| Formula | Space group | Theory | Remark | Top optical phonon [cm-1] |
|---|---|---|---|---|
| InSbFeO<sub>5</sub> | No. 10 | ML-r²SCAN | without LO-TO splitting | 709 |
| Ca<sub>2</sub>HfO<sub>4</sub> | No. 12 | ML-r²SCAN | without LO-TO splitting | 686 |
| Ni3Fe4(VO4)6 | P-1 | ML-r2SCAN+U | without LO-TO splitting | 954 |
| Zn<sub>3</sub>GaRhO<sub>6</sub> | No. 160 | ML-r²SCAN | without LO-TO splitting | 651 |
| Hg3Te2F2 | I213 | ML-r2SCAN+rVV10 | without LO-TO splitting | 239 |
| YScN<sub>2</sub> | No. 9 | ML-r²SCAN | without LO-TO splitting | 577 |
| Al1 S5 Sc1 Zn2 | No. 2 | ML-r²SCAN | without LO-TO splitting | 448 |
| ZnGa2SnTe4 | I-42m | ML-r²SCAN | without LO-TO splitting | 200 |